Surrogate-model predictions for known or invented materials.

Task: estimate the ML-DFT (r2SCAN) result for the PtGa2/AlGaAs2(001) interface.
Answer: interface energy 0.91 J m-2

Q: What does ML-DFT (r2SCAN) give for the BeAu/Si(111) interface?
A: The interface energy is 0.65 J m-2.

Task: estimate the ML-DFT (r2SCAN) result for TiPdGe on AlP(001).
Answer: interface energy 0.80 J m-2

Q: What does ML-DFT (r2SCAN) give for ScRh on BP(001)?
A: The interface energy is 0.83 J m-2.

Task: estimate the ML-DFT (r2SCAN) result for the VSi2/InAlP2(001) interface.
Answer: interface energy 1.49 J m-2

Task: estimate the ML-DFT (r2SCAN) result for AuAl2 on ZnS(001).
Answer: interface energy 0.67 J m-2

Task: estimate the ML-DFT (r2SCAN) result for ScGe on Ge(001).
Answer: interface energy 0.85 J m-2

Q: What does ML-DFT (r2SCAN) give for LaSi on In2AsP(001)?
A: The interface energy is -0.86 J m-2.

Q: What does ML-DFT (r2SCAN) give for the RuAl/SiGe(110) interface?
A: The interface energy is 0.45 J m-2.

Q: What does ML-DFT (r2SCAN) give for TiB2 on Si(111)?
A: The interface energy is 2.08 J m-2.

Task: estimate the ML-DFT (r2SCAN) result for the Sc3Si5/H-terminated diamond(110) interface.
Answer: interface energy 0.42 J m-2

Task: estimate the ML-DFT (r2SCAN) result for the MoN/Cd2SeTe(001) interface.
Answer: interface energy -2.26 J m-2